{"formula": "Rb3GaN2F15", "sg": "P4/nmm", "xc": "ML-r2SCAN meta-GGA", "electron effective mass m* [m₀]": 16.2}
{"formula": "Cu2LiAsS4", "sg": "I-42m, no. 121", "xc": "ML-r2SCAN meta-GGA", "electron effective mass m* [m₀]": 0.68}
{"formula": "MoPuPaO6", "sg": "P-31c, no. 163", "xc": "ML-r2SCAN+U", "electron effective mass m* [m₀]": 15.2}
{"formula": "P30H36S4", "sg": "P-1, no. 2", "xc": "ML-r2SCAN+rVV10", "electron effective mass m* [m₀]": 2.72}
{"formula": "Cd3ZnNa2S3O2", "sg": "P2_1, no. 4", "case": "carriers: both", "xc": "ML-HSE06 with spin-orbit coupling where it matters, over all directions", "electron effective mass m* [m₀]": 0.250}
{"formula": "K2CdSn", "sg": "P2/c", "xc": "ML-r2SCAN meta-GGA", "electron effective mass m* [m₀]": 0.61}
{"formula": "VAlSiO6", "sg": "I-42d, no. 122", "xc": "ML-r2SCAN meta-GGA", "electron effective mass m* [m₀]": 4.6}
{"formula": "C7H9Cl3GaN", "sg": "P-1", "xc": "ML-r2SCAN+rVV10", "electron effective mass m* [m₀]": 7.4}
{"formula": "Sn2Na2Se3", "sg": "I2_13, no. 199", "xc": "ML-r2SCAN meta-GGA", "electron effective mass m* [m₀]": 0.49}
{"formula": "MnGe2I6", "sg": "Pm, no. 6", "xc": "ML-r2SCAN+rVV10", "electron effective mass m* [m₀]": 0.54}
{"formula": "AgCr8Na7Ba8Se24", "sg": "P312, no. 149", "xc": "ML-r2SCAN+rVV10", "electron effective mass m* [m₀]": 3.2}
{"formula": "NaRuS2O8", "sg": "C2/m, no. 12", "xc": "ML-r2SCAN+U", "electron effective mass m* [m₀]": 12.9}